Estimates, from a fitted model

Columns: ML-estimated unit-cell parameter c [Å]; ML-estimated maximum zone-centre phonon frequency [wavenumbers]; ML-estimated Debye temperature [K]; ML-estimated bulk modulus [gigapascals]
CaInO3 [#185] = 14.16 640 447 142
Hf6CuSb2 [P-62m] = 3.626 221 269 124
Fe10MnRe2 [#139] = 5.10 307 428 196
BMnNd3S7 [#173] = 5.70 622 288 67
AlO9Tb3W [#173] = 6.58 865 443 169
SmPtP [P63/mmc] = 8.52 277 263 130
Ge6Pd6Ti [#191] = 6.65 282 298 145
BaRh2O2 [I4/mmm] = 12.28 533 305 114
LaGd [P63/mmc] = 11.99 110 155 31.8
Ni0.9Nb0.1O [#166] = 11.20 598 569 191
Mo4Ni2Se8 [#148] = 11.76 320 252 75
Ba2.7Sr0.3FeIr2O8.5 [#194] = 15.18 690 316 130
Ca0.6Sm1.4NiO4 [#139] = 13.39 692 409 142
F6FeLiMg [#136] = 9.75 629 510 65
MgPd2Pr2 [#127] = 4.031 197 203 63